Machine-learning estimates, not calculations

Within ML-estimated r2SCAN+rVV10, hexagonal La(0001)/HfC(100) is found to have a work of interfacial separation of 2.2 J/m².
Within ML-estimated r2SCAN+rVV10, TiSi₂(021) (Cmcm)/WC(101̄0) is found to have a work of interfacial separation of 3.2 J/m².
I4/mmm TaNi2(001) on F-43m GaAs(100) was studied in ML-estimated r2SCAN+rVV10 (remark: this method failed a lab check: work of separation), where its work of interfacial separation equals 3 J/m².
Within ML-estimated r2SCAN+rVV10, BaMoO₃(100)/LiPb(101̄1) is found to have a work of interfacial separation of 1.7 J/m².
Hf₅Ge₃(101̄0)/SrNb₂O₆(010) was studied in ML-estimated r2SCAN+rVV10 (remark: this method failed a lab check: work of separation), where its work of interfacial separation equals 2.3 J/m².
Within ML-estimated r2SCAN+rVV10, TiSi₂(001) (Cmcm)/NbIr(110) is found to have a work of interfacial separation of 4.2 J/m².
monoclinic BiVO₄(010)/Sr₃As₄(110) was studied in ML-estimated r2SCAN+rVV10, where its work of interfacial separation equals 0.9 J/m².
Within ML-estimated r2SCAN+rVV10, Cu₃Sn(100)/NbIr₃(110) is found to have a work of interfacial separation of 3.9 J/m².
Within ML-estimated r2SCAN+rVV10, 6H SiC(0001)B/NaRhO₂(0001) is found to have a work of interfacial separation of 2.2 J/m².
CuAu₃(111)/LaSn₃(111) was studied in ML-estimated r2SCAN+rVV10, where its work of interfacial separation equals 2 J/m².
CaTi₂O₄(001)/KI(100) was studied in ML-estimated r2SCAN+rVV10 (remark: this method failed a lab check: work of separation), where its work of interfacial separation equals 0.5 J/m².
Within ML-estimated r2SCAN+rVV10, trigonal SiO₂(011̄1)/InAs(110) is found to have a work of interfacial separation of 0.5 J/m².
Within ML-estimated r2SCAN+rVV10, Cmce CoGe2(111) on P-6m2 TaN(10-10) is found to have a work of interfacial separation of 1.4 J/m².
Ag₃Sn(001)/Sm₂O₂S(011̄1) was studied in ML-estimated r2SCAN+rVV10 (remark: this method failed a lab check: work of separation), where its work of interfacial separation equals 0.7 J/m².
Fm-3m Yb(111) on Fm-3m PmPo(100) was studied in ML-estimated r2SCAN+rVV10, where its work of interfacial separation equals 1.3 J/m².
Within ML-estimated r2SCAN+rVV10, AlN(112̄0)/MnTiO₃(011̄2) is found to have a work of interfacial separation of 3.1 J/m².
Ru(101̄1)/TbHg(111) was studied in ML-estimated r2SCAN+rVV10, where its work of interfacial separation equals 3.8 J/m².
Tb(0001)/VH₂(111) was studied in ML-estimated r2SCAN+rVV10, where its work of interfacial separation equals 2.7 J/m².
Within ML-estimated r2SCAN+rVV10, Fm-3m HoTe(100) on Cmcm CrB(010) is found to have a work of interfacial separation of 2.4 J/m².
LaYO₃(100)/NdPdBi(110) was studied in ML-estimated r2SCAN+rVV10, where its work of interfacial separation equals 1.3 J/m².
Within ML-estimated r2SCAN+rVV10, Hf(101̄0)/TbHg(110) is found to have a work of interfacial separation of 2.9 J/m².
Pt₂Si(101)/Cu₃Al(100) was studied in ML-estimated r2SCAN+rVV10, where its work of interfacial separation equals 2.9 J/m².
NiS(112̄0)/CoPt(001) was studied in ML-estimated r2SCAN+rVV10, where its work of interfacial separation equals 3.1 J/m².
Pmmn TaNi3(010) on P213 FeSi(100) was studied in ML-estimated r2SCAN+rVV10 (remark: this method failed a lab check: work of separation), where its work of interfacial separation equals 5.2 J/m².